Estimates from a network trained on simulations for known or invented materials (not first-principles results):

ML-r²SCAN predicts that Co0.55Fe0.38Ba0.07 glass (remark: a learned potential made the glass; the modulus is about 15% above a fully relaxed glass's) has an elastic modulus (E) of 103 GPa.
ML-r²SCAN gives a neutral B vacancy in La2B2WO9 in Pmm2 (B-rich) an E_f of 8.79 eV.
ML-r2SCAN+rVV10 predicts that Fm-3m Rh(111) on Fm-3m BaO(100), fit 2 (remark: this method failed a lab check) has a W_sep of 1.03 J/m2.
ML-DD-RSH-CAM gives P vacancy in MgGeP2 in I-42d (remark: further charges may be stable) a trap level E_t − E_v (+1/0) of 0.83 eV.
ML-r2SCAN+U+rVV10 predicts that NiSiO4 in P-3m1, No. 164 has a predicted band gap E_g of 1.32 eV.
ML-r2SCAN+rVV10 with HSE06 band edges gives Au(111) [Fm-3m] on an AlN(0001)A [P63mc] substrate, fit 2 (remark: this method failed a lab check) an electron barrier height of 3.00 eV.
ML-r2SCAN+rVV10 gives Pr2B4Se8IBr in P1, No. 1 a compression modulus of 33.4 GPa.
ML-r²SCAN predicts that FeScZr3Ba2O8 in Fm-3m, No. 225 has a compression modulus of 163 GPa.
ML-HSE gives Si28H28Cl2Cd2N4O10 in P-1, No. 2 a predicted band gap E_g of 2.72 eV.
ML-HSE06 with spin–orbit coupling predicts that GaAs/In0.3125Ga0.6875As0.9375P0.0625 on GaAs(001) (remark: this method failed a lab check) has a valence band offset of GaAs with respect to In0.3125Ga0.6875As0.9375P0.0625 of -0.10 eV.
ML-r2SCAN with HSE06 band edges predicts that Fe3Pt on ZnO(0001) (remark: this method failed a lab check) has an electron barrier height of 0.11 eV.
ML-r²SCAN gives PrLi3S3(11-23) surface in R-3, No. 148 (from the bulk band edges) (remark: 4f levels left out) a VBM depth below vacuum of 5.37 eV.
ML-r2SCAN+rVV10 with HSE06 band edges gives Ti(10-10) [P63/mmc] on a LiCoO2(10-14) [R-3m] substrate (remark: this method failed a lab check) an electron barrier height of 1.40 eV.
ML-r²SCAN predicts that Pt3Pd5Ca4Sr6 in Pnma, No. 62 has a compression modulus of 46.0 GPa.
ML-r²SCAN gives amorphous Ta0.65Hf0.23Zn0.06Nb0.06O2.29 (remark: a learned potential made the glass) a static dielectric constant of 18.6.
ML-r²SCAN gives SnZn3V4Sb6O24 in P-1, No. 2 a high-frequency relative permittivity of 4.67.